A fitted model's guesses for materials that may not exist:

We ran ML-r2SCAN meta-GGA on a single lanthanum impurity atom in zirconium (Zr) (#139) and found that its heat of solution from its element is 0.7 eV.
When a K (110) coating on ZnTiO3 (0001) is calculated with ML-r2SCAN+rVV10 with HSE06 band edges, the electron barrier is 0.7 eV.
When glassy B0.451C0.275N0.275:H (9 at.% H, density 2.382 g/cm³) is calculated with ML-r2SCAN+rVV10 (remark: a learned potential made the glass), the Young's modulus is 255 GPa.
We ran an ML model of an optimally tuned hybrid with spin-orbit coupling on La3Mg2Zn10P11 (#53) and found that its estimated band gap is 0.9 eV.